Formula & Functional & Remark & Result \\
\hline
S-doped Pt at 500 K & ML-r²SCAN & - & grain boundary segregation free energy -1.2 eV \\
crystalline Nb3ZrN4 on amorphous ZrO2 & ML-r²SCAN & a learned potential made the glass; this method failed a lab check & effective metal work function 3.6 eV \\